Estimates for ideal, clean interfaces

Compound, Theory, Remark, Result
Pb(001) in contact with MgO(001), surrogate r2SCAN+rVV10, this method failed a lab check: a work of adhesion's change between two substrates, separation work 0.38 J m⁻²
AlO2H(100) (Pnma)/LaSF(001) (P4/nmm) interface, surrogate r2SCAN+rVV10, -, ideal work of separation (W_sep) 0.34 J m⁻²
Co2MnSi(111) (Fm-3m)/GaAs(110) (F-43m) interface, surrogate r2SCAN+rVV10, this method failed a lab check: work of separation, ideal work of separation (W_sep) 2.5 J m⁻²
Im-3m Ta(110) on I4/mmm Y2BiO2(103), surrogate r2SCAN+rVV10, -, ideal work of separation (W_sep) 2.29 J m⁻²
TaSe3(001) (P2_1/m)/Tc(10-11) (P6_3/mmc) interface, surrogate r2SCAN+rVV10, -, ideal work of separation (W_sep) 2.67 J m⁻²
Hf(10-10) (P6_3/mmc)/HfO2(001) (Pbca) interface, surrogate r2SCAN+rVV10, this method failed a lab check: work of separation, ideal work of separation (W_sep) 2.76 J m⁻²
Sr2Si(010) (Pnma)/In6S7(001) (P2_1/m) interface, surrogate r2SCAN+rVV10, -, ideal work of separation (W_sep) 1.63 J m⁻²
Th(111) (Fm-3m)/ZnSiO3(100) (C2/c) interface, surrogate r2SCAN+rVV10, this method failed a lab check: work of separation, ideal work of separation (W_sep) 2.43 J m⁻²
TiO2(100) (P4_2/mnm)/GdTaO4(010) (P2/c) interface, surrogate r2SCAN+rVV10, -, ideal work of separation (W_sep) 1.16 J m⁻²
Fm-3m CoSi2(111) on P4mm BaTiO3(110), surrogate r2SCAN+rVV10, this method failed a lab check: work of separation, ideal work of separation (W_sep) 1.36 J m⁻²
P4/mbm Nb3B2(100) on P63/mmc BaAgP(10-10), surrogate r2SCAN+rVV10, this method failed a lab check: work of separation, ideal work of separation (W_sep) 2.07 J m⁻²
Im-3m Nb(100) on P4/nmm WO3(001), surrogate r2SCAN+rVV10, this method failed a lab check: work of separation, ideal work of separation (W_sep) 2.16 J m⁻²